Machine-learning estimates, not calculations

With estimated DFT-HSE06, we obtain for Li_Mg-As_Mg in B1 magnesium oxide (remark: shallow levels aren't counted) a (+/0) level relative to the valence band maximum of 2.89 eV.
With ML-DFT-HSE06, we obtain for Ga_B-F_N in hexagonal boron nitride (remark: shallow levels aren't counted) a (0/-) level relative to the valence band maximum of 4.64 eV.
Calculations on Ge_In-As_In in cubic indium phosphide (space group F-43m) with ML-DFT-HSE06 (remark: shallow levels aren't counted) yield a (3+/2+) level relative to the valence band maximum of 0.32 eV.
Calculations on Sr on Si's site next to interstitial N in ZrSiO4 (space group I41/amd) with ML-estimated DFT-HSE06 (remark: shallow levels aren't counted) yield a (2-/3-) level relative to the valence band maximum of 4.22 eV.
Calculations on Te_O-Ba_Hf in baddeleyite-type hafnium oxide with surrogate DFT-HSE06 (remark: shallow levels aren't counted) yield a (0/2-) level relative to the valence band maximum of 2.73 eV.
With ML-DFT-HSE06, we obtain for Y_Si-Re_Si in tetragonal hafnium silicate (space group I4_1/amd) (remark: shallow levels aren't counted) a (+/0) level relative to the valence band maximum of 3.12 eV.
Calculations on Y on Ge's site next to interstitial F in rutile GeO2 (space group P42/mnm) with estimated DFT-HSE06 (remark: shallow levels aren't counted) yield a (+/0) level relative to the valence band maximum of 0.23 eV.
Calculations on Si on O's site next to Ta on In's site in bixbyite In2O3 (space group Ia-3) with ML-predicted DFT-HSE06 (remark: shallow levels aren't counted) yield a (8+/6+) level relative to the valence band maximum of 0.91 eV.